Ta$_{7}$W$_{5}$ (P4/mmm) was studied in ML-DFT (r2SCAN), where its least unscreened plasma energy over polarisations equals 5.97 eV.

The (20$\bar{1}$) surface of CaB$_{2}$S$_{4}$ (P2$_{1}$/c) was studied in ML-DFT (r2SCAN), where its filled surface states above valence top equals 0.336 eV.

Within ML-DFT (r2SCAN), Pd$_{4}$PtSb$_{3}$ (P$\bar{6}$m2) is found to have a Young's modulus of 77 GPa.

Within ML-DFT (r2SCAN), ZrTi$_{8}$ (I4/mmm) is found to have a resistivity times mean free path along worst axis of 9.2 ×10⁻¹⁶ Ω m².

Within ML-DFT (r2SCAN), Pb2UTeO8 (P21/c) (at 300 K) is found to have a lattice thermal conductivity in 100 nm grains of 1.79 W/(m K).

Within ML-r2SCAN+rVV10, amorphous silicon potassium zinc calcium oxide (K/(Si+K+Zn+Ca) = 0.22, Zn/(Si+K+Zn+Ca) = 0.17, Ca/(Si+K+Zn+Ca) = 0.09) (remark: a learned potential made the glass) is found to have a mean coordination of the cations of 4.81.

Rh3Ni2Si (P4/nmm) was studied in ML-DFT-PBEsol, where its largest atomic moment equals 0.59 μB.

Mg$_{3}$SrO$_{4}$ (Pmmm) was studied in ML-DFT (r2SCAN), where its vibrational free energy (1000 K) equals -215 meV/atom.